Machine-learning estimates, not calculations

Within ML-HSE06 hybrid DFT, an interstitial Cl atom neighboring substitutional Ge in Si is found to have a binding energy (> 0 is attractive) for (Ge_Si-Cl_i)^{×} from Ge_Si^{×} + Cl_i^{×} of -0.05 eV.
A Re-for-Ga substitution neighboring a C-for-N substitution in GaN was studied in surrogate HSE06 hybrid DFT, where its binding energy (> 0 is attractive) for E_F at the CBM equals 0.19 eV.